| compound | symmetry | case | method | remark | result |
|---|---|---|---|---|---|
| HgSO4·3H2O | Cc | - | ML-r²SCAN | - | electronic part of the relative permittivity at the r²SCAN level 2.80 |
| single-layer ZrNCl/TaN(110) interface | - | - | ML-r2SCAN+rVV10 with HSE06 band edges | this method failed a lab check | Schottky barrier to the conduction band -0.21 eV |
| YSi(001)/SrMg(100) stack, coincidence cell 4 | - | - | ML-r2SCAN+rVV10 | this method failed a lab check | ideal work of separation (W_sep) 1.52 J m⁻² |
| orthorhombic Mn2TiU7N16 | Amm2, orthorhombic | neutral N vacancy, N-rich | ML-r²SCAN | - | E_form 0.20 eV |